Estimated by a model fitted to DFT

hexagonal Lu(0001) grown on rhombohedral InSe(0001)
functional: surrogate r2SCAN+rVV10
remark: this method failed a lab check: work of separation
W_sep: 2.1 J m⁻²

cubic TmIn3(111) grown on orthorhombic Zr2Se(010)
functional: surrogate r2SCAN+rVV10
W_sep: 2.1 J m⁻²

hexagonal Cr2AlC(0001) grown on cubic Fe(100)
functional: surrogate r2SCAN+rVV10
W_sep: 5.1 J m⁻²

orthorhombic Ca3VN3(010) grown on rhombohedral ZnTiO3(0001)
functional: surrogate r2SCAN+rVV10
W_sep: 2 J m⁻²

cubic PrB6(111) grown on tetragonal TaO2(101)
functional: surrogate r2SCAN+rVV10
W_sep: 1.9 J m⁻²

cubic Au(111) grown on hexagonal Ti2AlC(0001)
functional: surrogate r2SCAN+rVV10
W_sep: 4.3 J m⁻²

monoclinic TaAs2(20-1) grown on orthorhombic Cu3Sn(001)
functional: surrogate r2SCAN+rVV10
W_sep: 1.6 J m⁻²

tetragonal SnO2(100) grown on tetragonal CuAlS2(101)
functional: surrogate r2SCAN+rVV10
W_sep: 1.3 J m⁻²

TiSi2(010) (Fddd) grown on monoclinic In2Ge2O7(010)
functional: surrogate r2SCAN+rVV10
remark: this method failed a lab check: work of separation
W_sep: 2.1 J m⁻²

Cmcm CrB(010) on I41md NbAs(103)
functional: surrogate r2SCAN+rVV10
W_sep: 3.7 J m⁻²

K(110) on β-YF3-structured YF3(010)
functional: surrogate r2SCAN+rVV10
remark: this method failed a lab check: a work of adhesion's change between two substrates
W_sep: 0.4 J m⁻²

cubic Mo(100) grown on tetragonal ZnSiAs2(110)
functional: surrogate r2SCAN+rVV10
remark: this method failed a lab check: work of separation
W_sep: 3.3 J m⁻²

cubic Na(110) grown on orthorhombic SrSn(001)
functional: surrogate r2SCAN+rVV10
W_sep: 0.7 J m⁻²

P63/mmc PtSn(10-10) on I41/a BaWO4(001)
functional: surrogate r2SCAN+rVV10
remark: this method failed a lab check: work of separation
W_sep: 0.5 J m⁻²

cubic Pd(110) grown on tetragonal KInTe2(110)
functional: surrogate r2SCAN+rVV10
remark: this method failed a lab check: work of separation
W_sep: 2.1 J m⁻²

cubic V(100) grown on hexagonal LiO(10-12)
functional: surrogate r2SCAN+rVV10
remark: this method failed a lab check: work of separation
W_sep: 8 J m⁻²

cubic Au(111) grown on cubic LaS(100)
functional: surrogate r2SCAN+rVV10
W_sep: 1.9 J m⁻²

cubic YH2(111) grown on hexagonal NbB2(10-11)
functional: surrogate r2SCAN+rVV10
W_sep: 2 J m⁻²

cubic LuRh2(111) grown on rhombohedral Ga2O3(10-11)
functional: surrogate r2SCAN+rVV10
remark: this method failed a lab check: work of separation
W_sep: 3.9 J m⁻²

Cu(001) on C40-structured VSi2(0001)
functional: surrogate r2SCAN+rVV10
remark: this method has passed no lab check, and failed one on pairs that react
W_sep: 3.4 J m⁻²

cubic LaSn3(100) grown on cubic PrPt2(100)
functional: surrogate r2SCAN+rVV10
W_sep: 2.6 J m⁻²

cubic TaIr3(110) grown on tetragonal Sn(100)
functional: surrogate r2SCAN+rVV10
W_sep: 3.7 J m⁻²

rhombohedral Bi(0001) grown on rhombohedral CsICl2(12-32)
functional: surrogate r2SCAN+rVV10
remark: this method failed a lab check: work of separation
W_sep: 0.2 J m⁻²

cubic PbSe(100) grown on tetragonal InGaAs2(100) [zincblende (110)]
functional: surrogate r2SCAN+rVV10
W_sep: 0.4 J m⁻²